ML estimates for materials that may not exist

Calculations on zinc tin gallium oxide glass (Zn₀.₇₅Sn₀.₁₇Ga₀.₀₈O₁.₂₁) with ML-r2SCAN+rVV10 (remark: a learned potential made the glass) yield a Young's modulus E of 103 GPa.

With ML-r2SCAN+rVV10, we obtain for amorphous Si46Li42B12 oxynitride with 41% N (remark: a learned potential made the glass) a Young's modulus E of 105 GPa.

Calculations on yttrium hafnium silicon oxide glass (Y₀.₄₃Hf₀.₄₁Si₀.₁₆O₁.₇₈₅) with ML-r2SCAN+rVV10 (remark: a learned potential made the glass) yield a Young's modulus E of 120 GPa.

Calculations on amorphous La40Sb7Se53 with ML-r2SCAN+rVV10 (remark: a learned potential made the glass) yield a Young's modulus E of 45 GPa.

Calculations on boron barium zirconium oxide glass (B₀.₅Ba₀.₃Zr₀.₂O₁.₄₅) with ML-r2SCAN+rVV10 (remark: a learned potential made the glass) yield a Young's modulus E of 53 GPa.

With ML-r2SCAN+rVV10, we obtain for B₀.₃₉N₀.₆₁:H glass (23 at.% H, mass density 3.210 g cm⁻³) (remark: a learned potential made the glass) a Young's modulus E of 567 GPa.

Calculations on amorphous C77Si17O6 at 2.831 g/cm³ with ML-r2SCAN+rVV10 (remark: a learned potential made the glass) yield a Young's modulus E of 329 GPa.

Calculations on amorphous B69Si18Hf13 oxide with ML-r2SCAN+rVV10 (remark: a learned potential made the glass) yield a Young's modulus E of 43 GPa.

Calculations on amorphous Hf69Si31 oxynitride with 8% N with ML-r2SCAN+rVV10 (remark: a learned potential made the glass) yield a Young's modulus E of 125 GPa.

With ML-r2SCAN+rVV10, we obtain for amorphous Ta36Fe36Co15La13 oxide (remark: a learned potential made the glass) a Young's modulus E of 92 GPa.

With ML-r2SCAN+rVV10, we obtain for silicon hafnium boron aluminum oxide glass (Si₀.₆₄Hf₀.₁₃B₀.₁₂Al₀.₁₁O₁.₈₈₅) (remark: a learned potential made the glass) a Young's modulus E of 66 GPa.

Calculations on Al₃₂.₉Mg₅.₃Zr₅.₇O₃₆.₅N₁₉.₇ glass with ML-r2SCAN+rVV10 (remark: a learned potential made the glass) yield a Young's modulus E of 167 GPa.

With ML-r2SCAN+rVV10, we obtain for S-Sb-Ge glass (9 at.% Sb and 8 at.% Ge, balance S) (remark: a learned potential made the glass) a Young's modulus E of 12 GPa.

Calculations on titanium yttrium oxide glass (Ti₀.₆₇Y₀.₃₃O₁.₈₃₅) with ML-r2SCAN+rVV10 (remark: a learned potential made the glass) yield a Young's modulus E of 122 GPa.

Calculations on Se-Ag glass (27 at.% Ag, balance Se) with ML-r2SCAN+rVV10 (remark: a learned potential made the glass) yield a Young's modulus E of 26 GPa.

With ML-r2SCAN+rVV10, we obtain for amorphous Zn58Nb24Ge18 oxide (remark: a learned potential made the glass) a Young's modulus E of 82 GPa.

Calculations on germanium indium tungsten oxide glass (Ge₀.₆₇In₀.₁₈W₀.₁₅O₂.₀₆) with ML-r2SCAN+rVV10 (remark: a learned potential made the glass) yield a Young's modulus E of 51 GPa.

Calculations on amorphous Ti92Pb8 oxide with ML-r2SCAN+rVV10 (remark: a learned potential made the glass) yield a Young's modulus E of 111 GPa.

Calculations on S-Sb glass (48 at.% Sb, balance S) with ML-r2SCAN+rVV10 (remark: a learned potential made the glass) yield a Young's modulus E of 21 GPa.

Calculations on gallium germanium tungsten oxide glass (Ga₀.₅Ge₀.₂₉W₀.₂₁O₁.₉₆) with ML-r2SCAN+rVV10 (remark: a learned potential made the glass) yield a Young's modulus E of 57 GPa.

Calculations on In-Zr-Sn-O glass (cation ratio In:Zr:Sn = 95:3:2) with ML-r2SCAN+rVV10 (remark: a learned potential made the glass) yield a Young's modulus E of 110 GPa.

With ML-r2SCAN+rVV10, we obtain for germanium aluminum calcium oxide glass (Ge₀.₄₂Al₀.₄₂Ca₀.₁₆O₁.₆₃) (remark: a learned potential made the glass) a Young's modulus E of 90 GPa.

With ML-r2SCAN+rVV10, we obtain for silicon yttrium calcium oxide glass (Si₀.₆₃Y₀.₂₂Ca₀.₁₅O₁.₇₄) (remark: a learned potential made the glass) a Young's modulus E of 78 GPa.

Calculations on amorphous Al43Fe33Si13Ge11 oxide with ML-r2SCAN+rVV10 (remark: a learned potential made the glass) yield a Young's modulus E of 107 GPa.